A fitted model's guesses (not first-principles results):

crystal; theory; remark; work of separation [J/m2]
F-43m TiPtSn(100)/P6₃/mmc MgMoN₂(10-12); ML-r2SCAN+rVV10; this method failed a lab check; 2.62